{"formula": "amorphous Ni-Y-B-Al (33 at.% Y, 14 at.% B and 6 at.% Al, balance Ni)", "xc": "ML-r²SCAN", "remark": "a learned potential made the glass", "mass density [g/cc]": 6.09}
{"formula": "CoAl in contact with AlAs(110)", "xc": "ML-r²SCAN", "γ_int [J m-2]": 1.50}